Learned estimates of DFT results.

When a-Hf0.68B0.32OxNy (N/(N+O) = 0.29) is calculated with ML-r²SCAN (remark: a learned potential made the glass), the static relative permittivity εr is 17.0.
When a-Y0.93Ba0.07O1.465 is calculated with ML-r²SCAN (remark: a learned potential made the glass), the static relative permittivity εr is 17.7.
When a-Ta0.93Hf0.07O2.465 is calculated with ML-r²SCAN (remark: a learned potential made the glass), the static relative permittivity εr is 19.1.
We ran ML-r²SCAN on a-Si0.94Mg0.06OxNy (N/(N+O) = 0.5) (remark: a learned potential made the glass) and found that its static relative permittivity εr is 6.58.
When a-Ga19S30Se26Si25 is calculated with ML-r²SCAN (remark: a learned potential made the glass), the static relative permittivity εr is 9.1.
We ran ML-r²SCAN on a-In28Se56W16 (remark: a learned potential made the glass) and found that its static relative permittivity εr is 18.8.
We ran ML-r²SCAN on amorphous Mo63Nb31La6 oxide (remark: a learned potential made the glass) and found that its static relative permittivity εr is 15.8.
We ran ML-r²SCAN on amorphous Ge23S10Se67 (remark: a learned potential made the glass) and found that its static relative permittivity εr is 7.23.
We ran ML-r²SCAN on amorphous Al83Zr17 oxynitride with 28% N (remark: a learned potential made the glass) and found that its static relative permittivity εr is 11.9.
When a-In0.63Ga0.23Al0.14O1.5 is calculated with ML-r²SCAN (remark: a learned potential made the glass), the static relative permittivity εr is 14.1.
We ran ML-r²SCAN on a-Sr0.78Sc0.17Si0.05O1.135 (remark: a learned potential made the glass) and found that its static relative permittivity εr is 14.0.
When a-Zr0.8Ti0.15La0.05O1.975 is calculated with ML-r²SCAN (remark: a learned potential made the glass), the static relative permittivity εr is 24.6.
We ran ML-r²SCAN on a-Si0.39N0.27C0.22H0.12 (2.283 g/cc) (remark: a learned potential made the glass) and found that its static relative permittivity εr is 7.7.
We ran ML-r²SCAN on amorphous In57Hf26Si17 oxide (remark: a learned potential made the glass) and found that its static relative permittivity εr is 14.6.
We ran ML-r²SCAN on amorphous Si71Ta18Al11 oxide (remark: a learned potential made the glass) and found that its static relative permittivity εr is 5.34.
When a-In0.67Zn0.25Sn0.08O1.415 is calculated with ML-r²SCAN (remark: a learned potential made the glass), the static relative permittivity εr is 15.5.
We ran ML-r²SCAN on a-Si0.54Al0.41Mg0.05O1.745 (remark: a learned potential made the glass) and found that its static relative permittivity εr is 5.51.
We ran ML-r²SCAN on a-Sn0.52Al0.42In0.06O1.76 (remark: a learned potential made the glass) and found that its static relative permittivity εr is 12.5.
We ran ML-r²SCAN on a-Zn0.51Ge0.32W0.17O1.66 (remark: a learned potential made the glass) and found that its static relative permittivity εr is 10.8.
When amorphous Mo54Zr20Al14Ti12 oxynitride with 15% N is calculated with ML-r²SCAN (remark: a learned potential made the glass), the static relative permittivity εr is 18.1.
When amorphous Si79Ni12Mg5K4 oxide is calculated with ML-r²SCAN (remark: a learned potential made the glass), the static relative permittivity εr is 4.70.
We ran ML-r²SCAN on a-Ge40Si29Te31 (remark: a learned potential made the glass) and found that its static relative permittivity εr is 19.5.
We ran ML-r²SCAN on a-Sn0.45Zn0.33Si0.18W0.04O1.71 (remark: a learned potential made the glass) and found that its static relative permittivity εr is 12.3.
When amorphous Sn35Zn28Cr21Ni16 oxide is calculated with ML-r²SCAN (remark: a learned potential made the glass), the static relative permittivity εr is 14.7.